Estimates for ideal, clean interfaces

formula, method, remark, result
AuCu3-type TmIn3 (110)/D03 Fe3Al (110) interface, surrogate r²SCAN+rVV10, -, work of separation per unit area 2.42 J/m^2
interface between Pb (111) and tetragonal zirconia-structured HfO2 (101), surrogate r²SCAN+rVV10, this method failed a lab check: a work of adhesion's change between two substrates, interface separation energy 0.47 J/m^2
F-43m AlSb(110) on I-42m Cu2ZnSiTe4(110), surrogate r²SCAN+rVV10, -, work of separation per unit area 0.73 J/m^2
R-3m MoB2(01-12) on P-6m2 WC(10-11), surrogate r²SCAN+rVV10, -, work of separation per unit area 3.81 J/m^2
rock-salt InTe (100)/hexagonal AlB2 (10-12) interface, surrogate r²SCAN+rVV10, -, work of separation per unit area 0.93 J/m^2
P63/mmc Hf(10-10) on Pm-3m LaPb3(100), surrogate r²SCAN+rVV10, -, work of separation per unit area 2.27 J/m^2
trigonal CaI2 (0001)/paraelectric BaAl2O4 (0001) interface, surrogate r²SCAN+rVV10, -, work of separation per unit area 0.24 J/m^2
C40 TaGe2 (10-10)/hexagonal TiSe (10-10) interface, surrogate r²SCAN+rVV10, -, work of separation per unit area 1.51 J/m^2